Estimates from a network trained on simulations (not simulated directly):

| Crystal | Symmetry | System | Method | Remark | Result |
|---|---|---|---|---|---|
| P-6m2 GaSe(0001) on P63/mmc MoTe2(0001), fit 2 | - | - | ML-r2SCAN+rVV10 with HSE06 band edges | - | valence-band offset (GaSe minus MoTe2) -0.34 eV |
| La7Ge2P6At4Ir6 | #2 | - | ML-r²SCAN | without LO-TO splitting | ω_max(Γ) 415 cm^-1 |
| amorphous Ge16Si4Se71Te9 | - | - | an ML model of a learned potential | - | mass density (ρ) 4.06 g cm⁻³ |
| strontium diphosphate (Sr2P2O7) | #12 | (10-1) face | ML-r²SCAN | - | γ_surf 0.58 J/m^2 |